formula	symmetry	theory	frequency of the highest polar LO mode [cm^-1]
monoclinic MgNiZr₂O₆	C2/c, No. 15	ML-r²SCAN+U and HSE06	774
orthorhombic BaGaF₅	P2₁2₁2₁, No. 19	ML-DFT (r2SCAN)	599
trigonal Sr₅Ta₄O₁₅	P3̄c1, No. 165	ML-DFT (r2SCAN)	872
orthorhombic Ga₄Ge₂B₉As₁₃	Amm2, No. 38	ML-r²SCAN and r²SCAN+rVV10	763
monoclinic Li₅GaSe₄	P2₁/m, No. 11	ML-DFT (r2SCAN)	396
tetragonal Ag₂CdGeS₄	I4̄2m, No. 121	ML-DFT (r2SCAN)	395
monoclinic Ag₂CdSiTe₂Se₂	C2, No. 5	ML-r²SCAN and r²SCAN+rVV10	411
orthorhombic BaLa₂O₄	Pnma, No. 62	ML-DFT (r2SCAN)	540
MnSiON	Pca21	ML-r²SCAN+U and HSE06	1039
tetragonal Rb₄SrI₆	P4/mnc, No. 128	ML-r²SCAN+rVV10 and r²SCAN	143
MgGaBiTe4	I-4	ML-r²SCAN+rVV10 and r²SCAN	265
monoclinic Ba₂Gd₆O₁₃	C2/m, No. 12	ML-r²SCAN+U and HSE06	769
In2GeSeS2	P-1	ML-r²SCAN+rVV10 and r²SCAN	363
Ba3ScInSb4	Cc	ML-r²SCAN and r²SCAN+rVV10	249
monoclinic K₂RbHo₃Te₆	P2₁, No. 4	ML-r²SCAN and r²SCAN+rVV10	174
orthorhombic BiMg₂VO₆	Cmcm, No. 63	ML-DFT (r2SCAN)	974